compound	symmetry	system	theory	remark	result
Ca2SiS4	Pnma	S on Si's site, in the growth that favours it most	ML-r2SCAN+rVV10 with HSE06 band edges	further charges may be stable	defect formation energy with E_F halfway between the VBM and CBM 2.27 eV
PtSi3C2	#1	P substitutional on C (P_C), in the growth regime where the defect forms most readily	ML-r2SCAN with HSE06 band edges	further charges may be stable	defect formation energy with E_F halfway between the VBM and CBM 1.04 eV
NiAl(110) in contact with CaF2(110) (fluorite type)	-	-	ML-r2SCAN+rVV10 with HSE06 band edges	-	electron Schottky barrier 3.53 eV
1L PtSe2 on an IrTe2 electrode	-	-	ML-r2SCAN+rVV10 with HSE06 band edges	this method failed a lab check	electron Schottky barrier 0.81 eV
amorphous silicon boron oxynitride (Si0.97B0.03O0.756N0.819)	-	-	ML-r2SCAN+rVV10	a learned potential made the glass	E_form -1.85 eV atom⁻¹
SnPa2Sc4Zr2Te3	#194	-	ML-r2SCAN	-	estimated electronic band gap 0.00 eV
Rh with La in solid solution (550 K)	-	-	ML-r2SCAN	-	Gibbs energy of GB segregation -1.81 eV
P212121 KAs(001) on P212121 BaSiO3(001)	-	-	ML-r2SCAN+rVV10 with HSE06 band edges	-	band offset VBM(KAs) − VBM(BaSiO3) 4.09 eV